Estimates from a network trained on simulations for possibly hypothetical materials

We ran ML-r2SCAN+rVV10 with HSE06 band edges on Fm-3m Cu(110) on Pnma CaZrO3(010) (remark: this method failed a lab check) and found that its φ_Bn is 2.0 eV. We ran ML-r²SCAN on the (010) surface of Ca7In3O2 (Cmmm) and found that its E_surf is 0.7 J m⁻². We ran an ML model of a dielectric-dependent hybrid with spin–orbit coupling on the junction between Ba0.5Pb0.5SnO3 and AgTaO3, pseudomorphic on NaNbO3(001) (remark: this method failed a lab check) and found that its band offset VBM(Ba0.5Pb0.5SnO3) − VBM(AgTaO3) is -0.3 eV. When amorphous Zr71Ga7Te22 is calculated with ML-r2SCAN+rVV10 (remark: a learned potential made the glass), the E-modulus is 81 GPa.